Machine-learning estimates (not calculations)

SrNi4Sc2 in P-62m; ML-r2SCAN meta-GGA; dielectric loss factor ε″ at 633 nm wavelength: 18.9
PdMg2 in I4/mmm; ML-r2SCAN meta-GGA; dielectric loss factor ε″ at 633 nm wavelength: 9.6
Y5GaZn4 in P4/mmm; ML-r2SCAN meta-GGA; dielectric loss factor ε″ at 633 nm wavelength: 20.7
MgNi4Be6 in P-6m2; ML-r2SCAN meta-GGA; dielectric loss factor ε″ at 633 nm wavelength: 16.9
Sb2S in P6_3/mmc; ML-r2SCAN meta-GGA; dielectric loss factor ε″ at 633 nm wavelength: 23.5
Sm3Ga in Pm-3m; ML-r2SCAN meta-GGA; dielectric loss factor ε″ at 633 nm wavelength: 27.8
TlTa2S4 in P2_1/m; ML-r2SCAN meta-GGA; dielectric loss factor ε″ at 633 nm wavelength: 3.1
LaTiRh2 in P4/mmm; ML-r2SCAN meta-GGA; dielectric loss factor ε″ at 633 nm wavelength: 22.5